ordered Mg0.25Cd0.75SnAs2 in P1 | ML-HSEsol | estimated energy band gap 0.63 eV
Ra3Si2GeN6 in Pa-3 | ML-GW (G0W0@r²SCAN) | estimated energy band gap 3.26 eV
NaCu(SO4)F·2H2O in P21/m | ML-HSE06 | estimated energy band gap 4.42 eV
Hf2IrCaSn2 in I-42d | ML-HSE06 | estimated energy band gap 0.00 eV